formula; symmetry; case; theory; result
MgZnGe2P4; I-4; absolute temperature 300 K; ML-r2SCAN; thermal-conductivity-weighted median phonon group velocity 3.14 km s⁻¹
Ca3BiN(110) [Pm-3m] on sodium telluride (110) [Fm-3m]; -; -; ML-r2SCAN+rVV10; interfacial dipole energy -0.74 eV